Surrogate-model predictions

At the ML-estimated HSE06 level, a nearest-neighbor pair of phosphorus substituting for hafnium and nitrogen in place of one oxygen atom in monoclinic HfO2 shows a stabilization energy of the pair in N_O(-1) + P_Hf(-3) → N_O–P_Hf(-4) of -0.5 eV.